Approximate values from a learned model for known or invented materials (not first-principles results)

Within ML-r2SCAN+rVV10 shifted to the HSE06 gap, Ge2 Mn1 Se3 [Pnma] is found to have a birefringence at long wavelengths of 0.28.

Within ML-r2SCAN+rVV10 shifted to the HSE06 gap, Ca8P3NBr4 [P-3m1] is found to have a birefringence at long wavelengths of 0.039.

S1 Sb4 Se5 [P2₁] was studied in ML-r2SCAN+rVV10 shifted to the HSE06 gap, where its birefringence at long wavelengths equals 0.50.

Within ML-r2SCAN+rVV10 shifted to the HSE06 gap, B3 Cl1 F1 H7 N1 [P2₁/c] is found to have a birefringence at long wavelengths of 0.064.

Within ML-r2SCAN+U shifted to the HSE06 gap, Co1 Mn4 O8 [C2/m] is found to have a birefringence at long wavelengths of 0.34.

C2 Cu1 Na1 [P4/mmm] was studied in ML-r2SCAN shifted to the HSE06 gap+SOC, where its birefringence at long wavelengths equals 0.81.

CsNb2(P3O10)(PO4)2 [P-1] was studied in ML-r2SCAN shifted to the HSE06 gap, where its birefringence at long wavelengths equals 0.031.

Bi1 P2 S7 Tl2 [C2/c] was studied in ML-r2SCAN+rVV10 shifted to the HSE06 gap, where its birefringence at long wavelengths equals 0.134.

NbAsO4 [Pc] was studied in ML-r2SCAN shifted to the HSE06 gap, where its birefringence at long wavelengths equals 0.144.

Within ML-r2SCAN+U shifted to the HSE06 gap, In15O28 [R3c] is found to have a birefringence at long wavelengths of 0.099.

Within ML-r2SCAN shifted to the HSE06 gap, As2 O8 Pb3 [P1] is found to have a birefringence at long wavelengths of 0.047.

Within ML-r2SCAN+rVV10 shifted to the HSE06 gap, MnZrS3 [P21/m] is found to have a birefringence at long wavelengths of 0.231.

Within ML-r2SCAN shifted to the HSE06 gap, Ag1 Cl2 Ga1 O8 [C2/m] is found to have a birefringence at long wavelengths of 0.030.

Bi1 Mn7 O18 Y6 [P2₁] was studied in ML-r2SCAN+U shifted to the HSE06 gap, where its birefringence at long wavelengths equals 0.064.

Within ML-r2SCAN+rVV10 shifted to the HSE06 gap, C₁₈H₂₀N₂O₁₄S₂ [P1̄] is found to have a birefringence at long wavelengths of 0.37.

Within ML-r2SCAN+rVV10 shifted to the HSE06 gap, C₄H₁₇N₈O₄PS₂ [P1̄] is found to have a birefringence at long wavelengths of 0.219.

Within ML-r2SCAN+rVV10 shifted to the HSE06 gap, Ge2 S1 Te1 [P2₁/m] is found to have a birefringence at long wavelengths of 1.00.

Within ML-r2SCAN+rVV10 shifted to the HSE06 gap, O13 Sc2 Te5 [P1̄] is found to have a birefringence at long wavelengths of 0.108.

Ag1 Br1 Cl7 Fr1 In2 [R3̄] was studied in ML-r2SCAN+rVV10 shifted to the HSE06 gap, where its birefringence at long wavelengths equals 0.0217.

Sr2Si5N8 [Cm] was studied in ML-r2SCAN shifted to the HSE06 gap, where its birefringence at long wavelengths equals 0.0243.

KNdYH8N5 [P21/m] was studied in ML-r2SCAN shifted to the HSE06 gap, where its birefringence at long wavelengths equals 0.048.

Within ML-r2SCAN+U shifted to the HSE06 gap, Be1 Mn2 O6 Pa1 [P1] is found to have a birefringence at long wavelengths of 0.237.

Within ML-r2SCAN+rVV10 shifted to the HSE06 gap, Cl4 Tl2 U1 [R32] is found to have a birefringence at long wavelengths of 0.043.

C8H12Cu3As5Os [C2/c] was studied in ML-r2SCAN+rVV10 shifted to the HSE06 gap, where its birefringence at long wavelengths equals 0.218.